Surrogate-model predictions

ML-predicted r2SCAN+rVV10 gives the Ti(10-10) [P63/mmc]/Cu2ZnSiS4(010) [Pmn21] interface (remark: this method failed a lab check: work of separation) a W_sep of 2.18 J/m^2.
ML-predicted r2SCAN+rVV10 gives P6/mmm BaAg5(10-10) on R-3m Sb(0001) a W_sep of 0.94 J/m^2.
ML-predicted r2SCAN+rVV10 predicts that the Cr3C2(001) [Pnma]/AlInAs2(001) [P-4m2] [zincblende (100)] interface (remark: this method failed a lab check: work of separation) has a W_sep of 2.08 J/m^2.
ML-predicted r2SCAN+rVV10 predicts that Pm-3m ErMg(110) on I4/mcm Ir3Si(101) has a W_sep of 4.28 J/m^2.
ML-predicted r2SCAN+rVV10 gives the interface between Ni(001) and Ga2O3(11−20) (corundum structure) (remark: this method failed a lab check: a work of adhesion's change between two substrates) a W_sep of 2.05 J/m^2.
ML-predicted r2SCAN+rVV10 predicts that the CdCl2(0001) [R-3m]/CaS(100) [Fm-3m] interface has a W_sep of 0.24 J/m^2.
ML-predicted r2SCAN+rVV10 gives P4/mmm FePt(100) on F-43m GaAs(100) (remark: this method failed a lab check: work of separation) a W_sep of 2.55 J/m^2.
ML-predicted r2SCAN+rVV10 gives I4/mcm Zr2Si(001) on Pbam Ti9Se2(010) a W_sep of 3.13 J/m^2.
ML-predicted r2SCAN+rVV10 predicts that the CaF2(110) [Fm-3m]/Cu3TaSe4(110) [P-43m] interface has a W_sep of 0.56 J/m^2.
ML-predicted r2SCAN+rVV10 predicts that the interface between Zn(0001) and In2O3(01−12) (corundum structure) (remark: this method failed a lab check: a work of adhesion's change between two substrates) has a W_sep of 1.2 J/m^2.
ML-predicted r2SCAN+rVV10 predicts that R-3m LiPb(10-11) on Pnma YF3(101) (remark: this method failed a lab check: work of separation) has a W_sep of 0.8 J/m^2.
ML-predicted r2SCAN+rVV10 gives the RbLuS2(0001) [R-3m]/InSe(0001) [R3m] interface a W_sep of 0.23 J/m^2.